Surrogate-model predictions

crystal	theory	remark	work of separation [J/m²]
Fm-3m Pd(110) on Pm-3m LaAlO3(110)	estimated r2SCAN+rVV10	this method failed a lab check: work of separation	1.61